Estimates for ideal, clean interfaces

TiRe(100) (Pm-3m)/Cu<sub>3</sub>NbS<sub>4</sub>(100) (P-43m) junction by surrogate r2SCAN+rVV10 (remark: this method failed a lab check: work of separation) -> separation work 2.22 J m⁻²
CaZrO<sub>3</sub>(100) (Pnma)/Li<sub>3</sub>Sb(110) (Fm-3m) junction by surrogate r2SCAN+rVV10 -> separation work 1.06 J m⁻²
Co(111) (Fm-3m)/FeSn(20-21) (P6/mmm) junction by surrogate r2SCAN+rVV10 -> separation work 3.16 J m⁻²
WN(10-10) (P-6m2)/YbIn(100) (Pm-3m) junction by surrogate r2SCAN+rVV10 -> separation work 2.23 J m⁻²